Surrogate-model predictions

crystal & symmetry & system & functional & remark & result \\
\hline
tungstenite (WS2) & P63/mmc & In_W-P_S pair & ML-HSE06 & - & binding energy (positive if they attract) (In_W(-1) + P_S(0) → In_W–P_S(-1)) 0.22 eV \\
Sc2O3 & - & mobile interstitial Ta, q = +3, bixbyite & ML-predicted HSE06 & - & activation energy for migration 2.28 eV \\
monoclinic ZrO2 & - & S on O's site next to interstitial Co & ML-estimated HSE06 & shallow levels aren't counted & ε(+7/+6) − E_V 0.67 eV \\
crystalline InGaZnO4, with Ga and Zn ordered in rows & - & complex of one Sr atom in place of a host In atom and Zn at an interstitial site at nearest-neighbour separation & ML-HSE06 & shallow levels aren't counted & ε(+2/+1) referenced to the valence band edge 0.51 eV \\
HfO2 & Pca21 & Si in place of one O atom beside a Ca_Hf substitution & ML-estimated HSE06 & shallow levels aren't counted & ε(-3/-4) − E_V 3.95 eV \\
Hf0.5Zr0.5O2 in hafnia's polar orthorhombic form, with Hf and Zr in alternate (001) planes & - & one Se atom in place of a host O atom and the Co_i defect side by side & ML-predicted HSE06 & - & binding energy evaluated at the host's own trapped hole's level -2.86 eV \\
zinc-blende ZnTe & - & Ga substituting for Zn next to a P atom occupying a Te site & surrogate HSE06 & - & charge-conserving binding energy for Ga_Zn(+1) + P_Te(-1) → Ga_Zn–P_Te(0) 0.64 eV \\
β-Ga2O3 & - & Se interstitial in charge state 0 & estimated r2SCAN & - & hopping barrier for long-range diffusion 0.39 eV \\